Machine-learning estimates, not calculations

We ran ML-predicted HSE06 on N on O's site next to interstitial Mn in monoclinic HfO2 (P21/c) (remark: shallow levels aren't counted) and found that its (-/2-) charge transition level above the VBM is 4.7 eV.